Estimates, from a fitted model

Table. ML-estimated bulk modulus [GPa].
Au₂O (gold oxide): 79
Ti2Ir4Br2O11: 90
C2/c In₂SiO₅: 130
HfSb: 100
Pr3Ta9In4O33: 170
NSc(SeO3)2: 32
Na₂RhO₃ (sodium rhodium oxide): 90
intermetallic Rb₃Pb₂Au: 15